Surrogate-model predictions (not calculations).

Task: estimate the ML-r2SCAN+U result for ZnFeInO₄ (space group P2₁/m).
Answer: estimated smallest direct band-gap energy Eg,dir 2.14 eV

Task: estimate the ML-r2SCAN+U result for RaNiAtO₆ (space group C2).
Answer: estimated smallest direct band-gap energy Eg,dir 0.95 eV